Surrogate-model predictions

{"compound": "cubic Co2MnSi (110)/orthorhombic BaMgF4 (010)", "method": "ML-predicted r²SCAN+rVV10", "remark": "this method failed a lab check: work of separation", "work of separation [J m⁻²]": 0.6}
{"compound": "P63/mmc TlInS2(0001) on P-3m1 BaMg2As2(0001)", "method": "ML-predicted r²SCAN+rVV10", "work of separation [J m⁻²]": 0.3}
{"compound": "cubic Nb (111)/hexagonal YSi2 (11-20)", "method": "ML-predicted r²SCAN+rVV10", "work of separation [J m⁻²]": 3.1}
{"compound": "R3m NiS(11-20) on I41/amd Mg2NF(101)", "method": "ML-predicted r²SCAN+rVV10", "remark": "this method failed a lab check: work of separation", "work of separation [J m⁻²]": 1.2}
{"compound": "hexagonal YB2 (10-11)/tetragonal WSi2 (001)", "method": "ML-predicted r²SCAN+rVV10", "work of separation [J m⁻²]": 2.8}
{"compound": "R32 Ni3Se2(01-12) on P42/nmc ZrO2(100)", "method": "ML-predicted r²SCAN+rVV10", "remark": "this method failed a lab check: work of separation", "work of separation [J m⁻²]": 0.4}
{"compound": "rhombohedral KTbS2 (10-14)/tetragonal BiOF (001)", "method": "ML-predicted r²SCAN+rVV10", "work of separation [J m⁻²]": 0.5}
{"compound": "P4/mmm FePd(101) on Pnma PtSi(100)", "method": "ML-predicted r²SCAN+rVV10", "work of separation [J m⁻²]": 3.2}